Estimated by a model fitted to DFT

| Crystal | Theory | Remark | Result |
|---|---|---|---|
| cubic HfC(100) on hexagonal Sc5Si3(0001) | ML-r2SCAN+rVV10 | - | separation work 1.94 J/m^2 |
| tetragonal CuAl2(211) on hexagonal MnBi(10-10) | ML-r2SCAN+rVV10 | - | separation work 1.27 J/m^2 |
| tetragonal Nb5Se4(100) on bcc Nb(110) | ML-r2SCAN+rVV10 | - | separation work 1.92 J/m^2 |
| γ′-Cu3Al(100) on orthorhombic TiGe2(010) | ML-r2SCAN+rVV10 | - | separation work 2.33 J/m^2 |
| CsCl-type PrCd(110) on tetragonal Hf2Ge(112) | ML-r2SCAN+rVV10 | - | separation work 2.5 J/m^2 |
| orthorhombic Ni2Ge(100) on cubic Co2MnSi(111) | ML-r2SCAN+rVV10 | - | separation work 4.31 J/m^2 |
| hexagonal Re(0001) on tetragonal Ca4As2O(001) | ML-r2SCAN+rVV10 | this method failed a lab check: work of separation | separation work 1.5 J/m^2 |
| Cmcm ZrSi(001) on I4/mmm Sr4P2O(101) | ML-r2SCAN+rVV10 | this method failed a lab check: work of separation | separation work 1.2 J/m^2 |
| F-43m GaP(110) on P43212 Cu2S(100) | ML-r2SCAN+rVV10 | - | separation work 0.79 J/m^2 |
| P4/nmm CaHBr(001) on I-4 Cu2ZnSnSe4(100) | ML-r2SCAN+rVV10 | - | separation work 0.23 J/m^2 |
| tetragonal W5Si3(100) on orthorhombic Nb3B4(001) | ML-r2SCAN+rVV10 | - | separation work 3.04 J/m^2 |
| bcc K(100) on orthorhombic Pd3B(001) | ML-r2SCAN+rVV10 | - | separation work 1.43 J/m^2 |
| fcc Al(111) on hexagonal Tb(10-11) | ML-r2SCAN+rVV10 | - | separation work 2.44 J/m^2 |
| fcc Pt(100) on tetragonal TiGa3(112) | ML-r2SCAN+rVV10 | - | separation work 4.48 J/m^2 |
| Ta-terminated ε-TaN-type TaN(0001) covered by Ca(001) | ML-r2SCAN+rVV10 | this method has passed no lab check, and failed one on pairs that react | ideal work of separation (W_sep) 2.88 J/m^2 |
| Fm-3m NiSi2(110) on Fd-3m La2Zr2O7(110) | ML-r2SCAN+rVV10 | this method failed a lab check: work of separation | separation work 0.92 J/m^2 |
| P63/mmc Zn(0001) on P-6m2 InSe(0001) | ML-r2SCAN+rVV10 | this method failed a lab check: work of separation | separation work 0.34 J/m^2 |
| orthorhombic Co2Si(001) on tetragonal NbPd3(101) | ML-r2SCAN+rVV10 | - | separation work 5.16 J/m^2 |
| Pm-3m CoAl(110) on Pm-3m ScPd3(110) | ML-r2SCAN+rVV10 | - | separation work 3.94 J/m^2 |
| Co-terminated CoSi(111) covered by Ru(0001) | ML-r2SCAN+rVV10 | this method has passed no lab check, and failed one on pairs that react | ideal work of separation (W_sep) 4.25 J/m^2 |
| cubic ZnS(110) on cubic Gd2O3(110) | ML-r2SCAN+rVV10 | - | separation work 1.12 J/m^2 |
| Im-3m Nb(100) on Fm-3m Co2FeAl(110) | ML-r2SCAN+rVV10 | - | separation work 4.08 J/m^2 |
| Pbcn W2C(101) on Pnma ZrGe(001) | ML-r2SCAN+rVV10 | - | separation work 3.83 J/m^2 |
| Im-3m Li(111) on Fm-3m Li2Se(111) | ML-r2SCAN+rVV10 | this method failed a lab check: work of separation | separation work 0.54 J/m^2 |